These calculated values have been blurred a little, so none is exact

With approximate HSE06, we obtain for a nearest-neighbor pair of a vacancy on the Sn site and N on the O site in litharge-type SnO a fixed-charge binding energy (q = -1) of -1.01 eV.

Calculations on the Cl_O-La_Al pair in α-Al2O3 in R-3c with approximate HSE06 yield a position of the +2/+1 level above the VBM of 0.91 eV.

With approximate HSE06, we obtain for a vacancy on the F sublattice and one La atom in place of a host Ca atom on neighbouring sites in CaF2 in Fm-3m (remark: the host may rearrange around La_Ca(-2); some electrons of La_Ca(-2) may be the host's own; a lower state of La_Ca(-2) may be missing) a binding energy with the Fermi level at the conduction band's bottom of -0.32 eV.

Calculations on a complex of a Sc_Hf substitution and Ta in place of one Hf atom in HfO2 in Pca21 with approximate HSE06 (remark: some electrons of Sc_Hf–Ta_Hf(-4) may be the host's own; some electrons of Sc_Hf–Ta_Hf(-5) may be the host's own; Sc_Hf–Ta_Hf(-5) may not be converged) yield a thermodynamic charge transition level (-4/-5) from the valence band of 5.13 eV.